Surrogate-model predictions

According to ML-estimated r2SCAN+rVV10, Pmmn RuB2(001) on R-3 NaBiO3(0001) (remark: this method failed a lab check: work of separation) has an interface separation energy of 2.6 J m-2. At the ML-estimated r2SCAN+rVV10 level, Mo₃Si(110) on an YZn(100) substrate shows an interface separation energy of 4 J m-2. At the ML-estimated r2SCAN+rVV10 level, YbSi₂(11-20) on a PbSe(100) substrate (remark: this method failed a lab check: work of separation) shows an interface separation energy of 0.8 J m-2. According to ML-estimated r2SCAN+rVV10, Fm-3m Al(100) on Fm-3m BaTe(100) (remark: this method failed a lab check: work of separation) has an interface separation energy of 0.5 J m-2. At the ML-estimated r2SCAN+rVV10 level, Im-3m Cr(111) on P6/mmm ScB2(11-20) shows an interface separation energy of 4.1 J m-2. According to ML-estimated r2SCAN+rVV10, I4/m Nb5Se4(100) on P21/m HfTe3(001) has an interface separation energy of 0.2 J m-2. At the ML-estimated r2SCAN+rVV10 level, a Ru(0001) coating on sinoite-type Si₂N₂O(110) (remark: this method failed its lab check) shows a work of interfacial separation per unit area of 2.1 J m-2. According to ML-estimated r2SCAN+rVV10, CaBr₂(010) on a GaP(110) substrate has an interface separation energy of 0.3 J m-2.